ML-r2SCAN predicts that ScH2 on Si(001) has an interface energy of 0.70 J/m^2.
ML-HSE06 predicts that a F-for-S substitution (F_S) in monoclinic S₅Sb₂Si (P2₁/c, monoclinic) (remark: further charges may be stable) has a (−/0) charge transition level above the VBM of 2.03 eV.
ML-r2SCAN gives the crystalline W₃Ti–a-HfO₂ interface (remark: a learned potential made the glass) a work of separation W_sep without relaxation of 3.39 J/m^2.
ML-r2SCAN+rVV10 with HSE06 band edges gives Pm-3m HoHg(110) on F-43m BP(111)B (remark: this method failed a lab check; 4f levels left out) an n-type barrier height of 1.04 eV.
ML-r2SCAN gives a (0 0 1) slab of orthorhombic B₆Ru₃Zr (Amm2, orthorhombic) an E_surf of 2.37 J/m^2.
ML-r2SCAN, quasi-harmonic to first order predicts that orthorhombic GaHf₂Zn₃ (Fmmm, orthorhombic) has a r²SCAN orientation-averaged coefficient of linear thermal expansion at 300 K of 11.0 ×10⁻⁶ K⁻¹.
ML-r2SCAN gives a (0001) slab of rhombohedral B₂K₂O₆Sn (R-3m, rhombohedral) (from the bulk band edges) an E_vac − E_VBM of 3.84 eV.
ML-r2SCAN+U predicts that tetragonal CrO₆Ra₂Sn (I422, tetragonal) has an electron effective mass m* of 6.2 m_0.
ML-BEEF-vdW, on RPBE's structures predicts that a (1 1 0) slab of orthorhombic CaPd₂Sr₄ (Ima2, orthorhombic) has a ΔE_ads of O* (DFT, BEEF-vdW) of -2.60 eV.
ML-r2SCAN+rVV10 gives monoclinic AsGeY₄ (C2/c, monoclinic) an intraband plasma frequency of 1.86 eV.
ML-r2SCAN+rVV10 gives a film of bcc Na (100) on hexagonal MoTe₂ (0001), fit 2 (remark: this method failed a lab check) an ideal work of separation of 0.53 J/m^2.
ML-r2SCAN+rVV10 gives a film of cubic CeO₂ (111) on tetragonal SrTiN₂ (001) (remark: this method failed a lab check) an ideal work of separation of 0.87 J/m^2.
ML-r2SCAN gives non-crystalline Si₀.₇₇Mg₀.₂₃O₁.₇₇ (remark: a learned potential made the glass) an energy of formation (E_form) of -2.91 eV per atom.
ML-r2SCAN+rVV10 predicts that Ho4GaSe3 (Pm-3m) (remark: without LO-TO splitting) has a highest phonon wavenumber at q = 0 (without LO–TO splitting) of 209 cm^-1.
ML-r2SCAN+rVV10 gives triclinic Cl₂₂Mg₂S₂₁Zn₆ (P1, triclinic) an estimated E_gap of 2.39 eV.
ML-r2SCAN gives a (1 0 2) slab of orthorhombic La₂Os (Pnma, orthorhombic) an E_vac − E_F of 2.59 eV.
ML-r2SCAN gives monoclinic Mg₄Rh₂S₉Se₄Sr₆ (Cm, monoclinic) a high-frequency dielectric constant of 6.22.
ML-r2SCAN+rVV10 predicts that non-crystalline Ca₀.₂₇Sn₀.₁₁Te₀.₆₂ (remark: a learned potential made the glass) has a Young's modulus (Y) of 27.7 GPa.
ML-r2SCAN+rVV10 with HSE06 band edges predicts that Cu₃Au (111) on Nb₂O₅ (100) has an n-type barrier height of 0.33 eV.
ML-r2SCAN gives monoclinic Cs₄S₅W (P2₁/m, monoclinic) an electron effective mass m* of 2.50 m_0.
ML-r2SCAN predicts that the (110) surface of Y2Zr2O7 (Fd-3m) has an E_vac − E_VBM of 5.71 eV.
ML-r2SCAN+rVV10 predicts that non-crystalline Ge₀.₂₇Sb₀.₃₂Te₀.₄₁ (remark: a learned potential made the glass) has a formation energy relative to the pure elements of 0.08 eV per atom.
ML-r2SCAN predicts that a (0 1 0) slab of orthorhombic Au₃Ba₃Ge₂Zn₁₁ (Imm2, orthorhombic) has an E_vac − E_F of 3.39 eV.
ML-r2SCAN gives monoclinic BrEuO₃Ti (C2/m, monoclinic) a ΔE_f of -3.02 eV per atom.